Machine-learning estimates, not calculations

N substituting for O adjacent to substitutional Lu on the Hf site in m-HfO2 was studied in ML-predicted HSE06 (remark: shallow levels aren't counted), where its +1/-2 thermodynamic level (from VBM) equals 2.08 eV.

A single F interstitial immediately neighbouring an extra Li atom between lattice sites in wurtzite ZnO was studied in ML-estimated HSE06 (remark: shallow levels aren't counted), where its transition level for +1/0 relative to the VBM equals 0.15 eV.

The nearest-neighbour pair of C on the Al sublattice and an interstitial Cu atom in θ-Al2O3 was studied in ML-estimated HSE06 (remark: shallow levels aren't counted), where its +3/+2 ionization level above the VBM equals 1.55 eV.

Interstitial beryllium beside sulfur on the nitrogen site in c-BN was studied in ML-estimated HSE06 (remark: shallow levels aren't counted), where its transition level for +3/+1 relative to the VBM equals 3 eV.

An extra Ni atom between lattice sites and Pt on the C sublattice side by side in 4H-SiC was studied in ML-estimated HSE06 (remark: shallow levels aren't counted), where its 0/-1 ionization level above the VBM equals 2.26 eV.

Within estimated HSE06, Ag on Si's site next to interstitial F in silicon (remark: shallow levels aren't counted) is found to have a transition level above valence band (+1/0) of 0.44 eV.

La on Al's site next to Si on Al's site in wurtzite AlN in P63mc was studied in estimated HSE06 (remark: shallow levels aren't counted), where its (0/-1) level measured from the valence band maximum equals 5.34 eV.

An As_Ga substitution paired with a N atom at an interstitial site in wurtzite GaN was studied in ML-estimated HSE06 (remark: shallow levels aren't counted), where its thermodynamic charge transition level (0/-1) from the valence band equals 2.9 eV.

Within ML-predicted HSE06, a Ni_i interstitial beside scandium replacing a molybdenum atom in 2H-MoS2 in P63/mmc (remark: shallow levels aren't counted) is found to have a ε(0/-1) referenced to the valence band edge of 0.16 eV.

A complex of Mn occupying one Hf site and substitutional Se on the O site at nearest-neighbour separation in HfSiO4 in I41/amd was studied in ML-estimated HSE06 (remark: shallow levels aren't counted), where its +4/+3 ionization level above the VBM equals 0.25 eV.

A complex of a single C interstitial and F at a site normally held by O at nearest-neighbour separation in alpha-quartz GeO2 in P3121 was studied in estimated HSE06 (remark: shallow levels aren't counted), where its transition level above valence band (+3/+1) equals 1.83 eV.

Within ML-HSE06, S on O's site next to interstitial Be in alpha-quartz SiO2 in P3221 (remark: shallow levels aren't counted) is found to have a +2/0 ionization level above the VBM of 4.79 eV.

Within ML-HSE06, the nearest-neighbour pair of a single Zr atom replacing B and substitutional Ti on the B site in c-BAs (remark: shallow levels aren't counted) is found to have a +2/+1 ionization level above the VBM of 0.67 eV.

Within surrogate HSE06, I on O's site next to a vacancy of Al in rhombohedral LaAlO3 (remark: shallow levels aren't counted) is found to have a transition level above valence band (+1/0) of 1.07 eV.

F on Se's site next to Sb on Zn's site in cubic ZnSe was studied in surrogate HSE06 (remark: shallow levels aren't counted), where its location of ε(+2/+1) above the valence band edge equals 1.35 eV.

Ag on Ga's site next to interstitial Fe in β-Ga2O3 was studied in ML-estimated HSE06 (remark: shallow levels aren't counted), where its ε(+3/+2) referenced to the valence band edge equals 0.04 eV.